Neural-network predictions for possibly hypothetical materials

amorphous Ge39Al38Si14Ga9 oxide | ML-r²SCAN (remark: a learned potential made the glass) | static relative permittivity ε_r 7.31